{"formula": "tetragonal PbTiO3(210) with a cubic BaSnO3(100) overlayer", "xc": "ML-r²SCAN+rVV10", "remark": "this method failed a lab check", "work of separation [J/m²]": 2.23}
{"formula": "CaHf2O5", "sg": "Pnma", "xc": "ML-r2SCAN meta-GGA", "electronic permittivity by r2SCAN": 3.93}
{"formula": "GaAg2BSe4", "sg": "I-4", "xc": "ML-DD-RSH-CAM with spin-orbit coupling", "estimated band gap [eV]": 2.24}
{"formula": "Ga2Si5O13", "sg": "C2/c", "case": "at 300 K", "xc": "ML-r²SCAN+rVV10", "isotopically pure lattice thermal conductivity [W/(m K)]": 5.8}
{"formula": "P21/c Pt5Se4(001) on P-43m Cu3NbS4(110), fit 2", "xc": "ML-r²SCAN+rVV10 with HSE06 band edges", "remark": "this method failed a lab check", "electron barrier [eV]": 1.65}
{"formula": "In5Mn2Hf4", "sg": "Pbam", "xc": "ML-r2SCAN meta-GGA", "remark": "without LO-TO splitting", "top optical phonon [cm-1]": 244}
{"formula": "R-3m YOF(0001) on R-3m NaNdS2(10-11), fit 3", "xc": "ML-r²SCAN+rVV10 with HSE06 band edges", "remark": "4f levels left out", "valence offset (film less substrate) [eV]": -2.04}
{"formula": "NaAuO2", "sg": "C2/m", "case": "temperature: 300", "xc": "ML-r2SCAN meta-GGA", "mean lattice thermal conductivity with one isotope of each element at 300 K by the Boltzmann equation in r2SCAN [W/(m K)]": 14.2}